According to ML-r2SCAN+rVV10, a-Si$_{19.6}$Mg$_{16}$K$_{2.9}$Zn$_{2.5}$O$_{59.1}$ (remark: a learned potential made the glass) has a density of 2.76 g/cm³.

According to ML-DFT-r2SCAN, K$_3$Mg$_2$Al$_2$FeH$_{15}$ (space group P2$_1$/c) has a shear modulus of 20.0 GPa.

According to ML-DFT-r2SCAN, AuGa intermetallic (space group C2/m) has a bulk modulus of 101 GPa.

According to ML-RPBE, the (221) TbCo₂Ni₃ surface (space group Cmmm) has an adsorption energy of O by RPBE of -1.25 eV.

At the ML-r2SCAN+U level, Mg2SrNb2O8 (space group P-62m) shows a shear modulus of 34.6 GPa.

At the ML-DFT-r2SCAN level, the (201) surface of Pd6InMg11 (space group C2/c) shows an adsorption energy of Cl by r2SCAN of -2.18 eV.

According to ML-HSE06 + SOC, the In$_x$Al$_{1-x}$Sb (x = 0.25)/Zn$_x$Mg$_{1-x}$Te (x = 0.5) heterojunction grown on In$_{0.75}$Al$_{0.25}$As(001) (remark: this method failed a lab check) has an electron barrier from the first layer into the second of 0.27 eV.

At the ML-r2SCAN+rVV10 with HSE06 band edges level, Bi$_2$O$_2$Se(103) [I4/mmm] on top of WSe$_2$(0001) [P6$_3$/mmc], fit 2 shows a valence offset (film less substrate) of -0.36 eV.

According to ML-r2SCAN+U, the lithium neptunium oxide Li$_{11}$NpO$_{10}$ (space group P6$_3$/mmc) has a mean linear thermal expansion at 300 K of 19.2 ppm/K.

At the ML-DD-RSH-CAM level, a missing F atom (V$_\text{F}$) in magnesium fluoride MgF$_2$ (space group P4$_2$/mnm) (remark: further charges may be stable) shows a transition level above valence band (0/-1) of 9.34 eV.

At the ML-DFT-r2SCAN level, Zr2Ni on ZnS(001) shows an interface energy of -0.72 J/m².

At the ML-DFT-r2SCAN level, a-SiO$_2$/(Hg,Ge)O$_x$/a-HfO$_2$ (Hg:Ge = 50:50 in the interlayer) (remark: a learned potential made the glass; this method failed a lab check; the HfO2 is largely crystalline) shows a threshold shift of -0.558 V.